compound	symmetry	theory	remark	result
Ga2Zn9Sc2YLi3	P4/mmm	ML-DFT (r2SCAN)	-	plasma frequency 4.91 eV
largely disordered PtSc on amorphous ZrO2 with 2 O/nm² between them	-	ML-DFT (r2SCAN)	a learned potential made the glass	unrelaxed work of separation 4.49 J/m²